Crystal	Symmetry	Theory	E$_{form}$ [eV per atom]
CrMnRhGe	F$\bar{4}$3m	ML-DFT-r2SCAN	-0.35
RbSrLaBr6	P-31c	ML-r²SCAN+rVV10	-2.23
YAl$_3$V$_8$Ge$_3$N$_7$	P31m	ML-DFT-r2SCAN	-0.98
Mg$_{24}$CdZn$_7$S$_{32}$	P$\bar{4}$3m	ML-DFT-r2SCAN	-1.46
AuPd5Pt4	C2/m	ML-DFT-r2SCAN	-0.02
Cs$_4$(CN)Br$_3$	R3m	ML-DFT-r2SCAN	-1.44
CaMn$_6$O$_{12}$	Cc	ML-DFT-r2SCAN	-2.14
CdBaGe$_2$Te$_4$	P4/mmm	ML-r²SCAN+rVV10	-0.56
La$_6$AgIn$_3$Te$_{14}$	P3	ML-DFT-r2SCAN	-1.32
LiTiAs	P6$_3$/mmc	ML-r²SCAN+rVV10	-0.74
KAlNi$_4$MoP$_3$O$_{15}$	Cmcm	ML-r²SCAN+U	-2.19
tetragonal Ga4Ti2Tb	I4/mmm	ML-DFT-r2SCAN	-0.59
Li$_2$KFeF$_6$	Fm$\bar{3}$m	ML-r²SCAN+U	-2.96
Ni$_7$Ga$_4$	P$\bar{6}$m2	ML-DFT-r2SCAN	-0.29
Y$_3$Zn$_8$Cu$_2$Ir	P2	ML-DFT-r2SCAN	-0.39
VTi$_3$N$_4$	P$\bar{6}$m2	ML-DFT-r2SCAN	-1.74
Cs$_3$Rb(SeO$_4$)Te	Pmc2$_1$	ML-DFT-HSE06	-1.36
CaB$_2$C$_6$	Fmm2	ML-r²SCAN+rVV10	-0.24
Ac2NiP	C2/m	ML-DFT-r2SCAN	-0.94
LiMgInBiCl$_9$	P$\bar{3}$1c	ML-r²SCAN+rVV10	-1.66
Ti$_3$V$_3$Sb$_2$	Pmm2	ML-DFT-r2SCAN	-0.33
Ta$_5$Cu	Cmmm	ML-DFT-r2SCAN	0.06
Ba$_4$MgRe$_2$O$_{12}$	R3m	ML-DFT-r2SCAN	-2.67
Tl$_4$CaTe$_7$	Pmn2$_1$	ML-r²SCAN+rVV10	-0.44